# ML estimates for known or invented materials (not first-principles results)

PbZnVO4(OH) (space group Pnma) / ML-HSE06 hybrid DFT / estimated E_gap: 4.15 eV
Ba11Cd6Sb12 (space group C2/m, monoclinic) / ML-G0W0 with spin-orbit coupling / estimated E_gap: 0.70 eV
ordered Ga2.5Al0.5Si (space group Pbam, orthorhombic) / ML-HSE06 hybrid DFT / estimated E_gap: 0.00 eV
MnPtF6 (space group R-3, rhombohedral) / ML-HSE06 hybrid DFT / estimated E_gap: 3.39 eV
Ag2ZnSiTe4 (space group I-42m, tetragonal) / ML-HSE06 hybrid DFT / estimated E_gap: 0.93 eV
BaErInS4 (space group P21/m) / ML-HSE06 hybrid DFT (remark: 4f levels left out) / estimated E_gap: 2.59 eV
Cs2AlSiO4 (space group P2_1/m, monoclinic) / ML-HSE06 hybrid DFT / estimated E_gap: 2.97 eV
Sn2SiSe6 (space group C2/c, monoclinic) / ML-GW (G₀W₀@r2SCAN) / estimated E_gap: 2.32 eV
NaSrPrTeO6 (space group Cm, monoclinic) / ML-HSE06 hybrid DFT (remark: 4f levels left out) / estimated E_gap: 5.05 eV
Zn2V2O7 (zinc pyrovanadate) (space group C2/c, monoclinic) / ML-GW (G₀W₀@r2SCAN) / estimated E_gap: 4.54 eV
Cs4Co2W2N7 (space group P42/m) / ML-HSE06 hybrid DFT / estimated E_gap: 1.67 eV
Cu5Pt (space group C2/m) / ML-HSE06 hybrid DFT / estimated E_gap: 0.00 eV
K23Zr12N23 (space group R3, rhombohedral) / ML-HSE06 hybrid DFT / estimated E_gap: 1.42 eV
Sc3SiSe2 (space group C2/m, monoclinic) / ML-HSE06 hybrid DFT / estimated E_gap: 0.00 eV
Pd3CrTe8 (space group C2/m) / ML-HSE06 hybrid DFT / estimated E_gap: 0.00 eV
LiCaP (space group F-43m, cubic) / ML-HSE06 hybrid DFT / estimated E_gap: 2.33 eV
SrLi5Eu5Bi4As4W (space group P-3m1, trigonal) / ML-HSE06 hybrid DFT / estimated E_gap: 0.00 eV
KRbBa3Si3O10 (space group C2/c) / ML-HSE06 hybrid DFT / estimated E_gap: 6.21 eV
B10As2Se2O7 (space group P2_1, monoclinic) / ML-HSE06 hybrid DFT / estimated E_gap: 2.23 eV
GeP3 (germanium triphosphide) (space group R3m, rhombohedral) / ML-HSE06 hybrid DFT / estimated E_gap: 0.00 eV
C18H14FNO2 (space group P-1, triclinic) / ML-HSE06 hybrid DFT / estimated E_gap: 3.48 eV
NbV3Se8 (space group R-3m, rhombohedral) / ML-HSE06 hybrid DFT / estimated E_gap: 0.00 eV
TeS4O14 (space group P2_1/c, monoclinic) / ML-HSEsol / estimated E_gap: 5.32 eV
NaCaBr2Cl (space group Cmcm, orthorhombic) / ML-HSE06 hybrid DFT / estimated E_gap: 5.68 eV
CsMgScSe3 (space group Cmcm) / ML-HSE06 hybrid DFT / estimated E_gap: 2.82 eV
BaCuAlP2 (space group Cmme, orthorhombic) / ML-HSE06 hybrid DFT / estimated E_gap: 0.87 eV
Cs2ZrSnTe4 (space group Pbcm, orthorhombic) / ML-DD-r2SCANH with spin-orbit coupling / estimated E_gap: 1.21 eV
Rb6Se2S (space group P-62m) / ML-HSE06 hybrid DFT / estimated E_gap: 2.56 eV
Ba6Ti3Sn2MoO17 (space group C2/m, monoclinic) / ML-HSE06 hybrid DFT / estimated E_gap: 1.36 eV
BiSn2GaO8 (space group Cmmm, orthorhombic) / ML-HSE06 hybrid DFT / estimated E_gap: 1.41 eV
MnAu2SnO4 (space group P2/c, monoclinic) / ML-G0W0 with spin-orbit coupling / estimated E_gap: 0.98 eV
SrSi2Ag4HgO8 (space group Fmm2, orthorhombic) / ML-HSE06 hybrid DFT / estimated E_gap: 1.44 eV